Surrogate-model predictions

At the surrogate r2SCAN level, Br in interstitial configuration in the -1 charge state in ZnSe (zinc-blende) shows a migration barrier of 0.82 eV.